## AlV3(PO4)6 (R3, No. 146)
ML-r2SCAN shifted to the HSE06 gap + spin-orbit coupling results
real refractive index (589 nm): 2.44

## Co3OF5 (Pmn21)
ML-r2SCAN+U shifted to the HSE06 gap results
real refractive index (589 nm): 1.90

## Al2RuVO6 (R3)
ML-r2SCAN+U shifted to the HSE06 gap results
real refractive index (589 nm): 2.42

## KRb2VSO3 (P2_13, No. 198)
ML-r2SCAN+rVV10 shifted to the HSE06 gap results
real refractive index (589 nm): 1.86

## Mg4HgS5 (R3m)
ML-r2SCAN shifted to the HSE06 gap results
real refractive index (589 nm): 2.31

## NbBaNpO6 (P-31c, No. 163)
ML-r2SCAN+U shifted to the HSE06 gap results
real refractive index (589 nm): 2.04

## K3GaSe3 (P2_1/c, No. 14)
ML-r2SCAN+rVV10 shifted to the HSE06 gap results
real refractive index (589 nm): 2.11

## Rb3Na8Y3Mn2Br24 (R3, No. 146)
ML-r2SCAN+U shifted to the HSE06 gap results
real refractive index (589 nm): 1.78

## C2H6ClLiO4S2 (P2_1/c, No. 14)
ML-r2SCAN+rVV10 shifted to the HSE06 gap results
real refractive index (589 nm): 1.66

## KSrBiF6 (Cm, No. 8)
ML-r2SCAN shifted to the HSE06 gap results
real refractive index (589 nm): 1.61

## Sc4SbAsO10F2 (P21/c)
ML-r2SCAN shifted to the HSE06 gap results
real refractive index (589 nm): 1.90

## Rb2InBrCl3 (Aea2)
ML-r2SCAN+U+rVV10 shifted to the HSE06 gap results
real refractive index (589 nm): 1.81

## Bi3O4Cl (Pnna, No. 52)
ML-r2SCAN shifted to the HSE06 gap results
real refractive index (589 nm): 2.30

## NbV3O10 (P-4m2)
ML-r2SCAN+rVV10 shifted to the HSE06 gap results
real refractive index (589 nm): 2.46

## Rb2SiOTe2 (C2/m)
ML-r2SCAN+rVV10 shifted to the HSE06 gap results
real refractive index (589 nm): 2.15

## C3H5F5O2S (P21/c)
ML-r2SCAN+rVV10 shifted to the HSE06 gap results
real refractive index (589 nm): 1.52